Values estimated by a neural network for possibly hypothetical materials

ML-r2SCAN run on Cr3Mo/Al2O3, with 4.5 interfacial O atoms per nm² (remark: a learned potential made the glass) finished: work of separation with slabs frozen at the interface geometry = 2.0 J/m²
ML-r²SCAN with HSE06 band edges run on Mg2Y/GaN(10-10) metal-semiconductor junction (remark: this method failed a lab check) finished: Schottky barrier Φn = 0.8 eV